Machine-learning estimates, not calculations

We ran ML-r²SCAN+rVV10 on a trigonal CaMg$_{2}$N$_{2}$(0001)/tetragonal BaTe$_{2}$(100) stack and found that its work of separation is 0.56 J/m^2.
When an orthorhombic RuB$_{2}$(110)/γ-Ni(100) stack is calculated with ML-r²SCAN+rVV10, the work of separation is 4.46 J/m^2.
When a hexagonal ScB$_{2}$(10$\bar{1}$1)/trigonal SrGeTeO$_{6}$(0001) stack is calculated with ML-r²SCAN+rVV10 (remark: this method failed a lab check: work of separation), the work of separation is 0.7 J/m^2.
We ran ML-r²SCAN+rVV10 on a CsCl-type HoRh(111)/orthorhombic RuGa$_{2}$(010) stack (remark: this method failed a lab check: work of separation) and found that its work of separation is 3.62 J/m^2.